Estimated by a model fitted to DFT

Formula; Case; Method; Association energy ((Cu_i-F_i)²⁺ from Cu_i²⁺ + F_i⁰, isolated defects minus complex) [eV]
monoclinic hafnia; Cu_i–F_i center; ML-predicted hybrid DFT (HSE06); 0.57